Estimates, from a fitted model

Columns: ML-estimated C12 [GPa]; ML-estimated ΔH_f [eV per atom]; ML-estimated bulk modulus K [GPa]
Al₀.₄₈Ga₀.₃₂Co₆.₃₂W₀.₈₈ = 171, -0.08, 211
Cs3N = 7.1, -0.11, 10.3
Ta₀.₉₂W₀.₀₈ = 158, -0.02, 206
NaBaF₃ = 31.0, -3.71, 55